MgSe (Cmmm), neutral Se vacancy, Se-rich by ML-r2SCAN -> E_form 4.17 eV
TiCrN2 (P4/mmm, tetragonal), neutral missing Cr atom (v(Cr)), Cr-rich by ML-r2SCAN -> E_form 1.39 eV
Np5As11O23 (P1), neutral Np vacancy, Np-rich by ML-r2SCAN -> E_form 5.49 eV
BaGaGe (C2/m), neutral Ba vacancy, Ba-rich by ML-r2SCAN -> E_form 2.61 eV